Surrogate-model predictions

tetragonal Ti5Se4 (100) covered by cubic CuS2 (110) / ML-estimated r²SCAN+rVV10 / work of separation W_sep: 1.57 J m⁻²
rhombohedral PtCoO2 (01-12) covered by cubic Ir (110) / ML-estimated r²SCAN+rVV10 / work of separation W_sep: 3.15 J m⁻²
hexagonal ScTe (10-10) covered by orthorhombic YSi (001) / ML-estimated r²SCAN+rVV10 / work of separation W_sep: 0.73 J m⁻²
B-terminated YB2 (0001)/Ag (001) interface / ML-estimated r²SCAN+rVV10 (remark: this method has passed no lab check, and failed one on pairs that react) / work of separation W_sep: 3.07 J m⁻²
Ta2O5 (100)/CuZn (110) interface / ML-estimated r²SCAN+rVV10 (remark: this method failed a lab check: a work of adhesion's change between two substrates) / work of separation W_sep: 0.75 J m⁻²
tetragonal Cr5B3 (112) covered by orthorhombic TiGe2 (111) / ML-estimated r²SCAN+rVV10 / work of separation W_sep: 4.09 J m⁻²
hexagonal ZrNi3 (10-10) covered by tetragonal MnIr (110) / ML-estimated r²SCAN+rVV10 / work of separation W_sep: 4.66 J m⁻²
cubic BN (110) covered by hexagonal Cr2AlC (0001) / ML-estimated r²SCAN+rVV10 (remark: this method failed a lab check: work of separation) / work of separation W_sep: 3.5 J m⁻²
TaN (11-20) (P-62m) covered by tetragonal CrO2 (100) / ML-estimated r²SCAN+rVV10 / work of separation W_sep: 2.33 J m⁻²
orthorhombic SrCaSi (001) covered by trigonal BaMg2Sb2 (0001) / ML-estimated r²SCAN+rVV10 / work of separation W_sep: 1.32 J m⁻²
Pnma HfSi(110) on I4/mmm Ba4As2O(001) / ML-estimated r²SCAN+rVV10 (remark: this method failed a lab check: work of separation) / work of separation W_sep: 1.32 J m⁻²
triclinic Ca2V2O7 (001) covered by cubic Al (100) / ML-estimated r²SCAN+rVV10 (remark: this method failed a lab check: work of separation) / work of separation W_sep: 0.86 J m⁻²
hexagonal Mg (0001) covered by cubic YB6 (111) / ML-estimated r²SCAN+rVV10 / work of separation W_sep: 1.17 J m⁻²
hexagonal TaSi2 (0001) covered by cubic Co (100) / ML-estimated r²SCAN+rVV10 / work of separation W_sep: 5.13 J m⁻²
P6422 TaSi2(0001) on Im-3m V(111) / ML-estimated r²SCAN+rVV10 / work of separation W_sep: 4.8 J m⁻²